Predictions of a model fitted to DFT:

With ML-HSE06, we obtain for Hf₂LaNaO₆ in Pmn2₁ (remark: without LO-TO splitting) a highest zone-center phonon of 806 cm-1.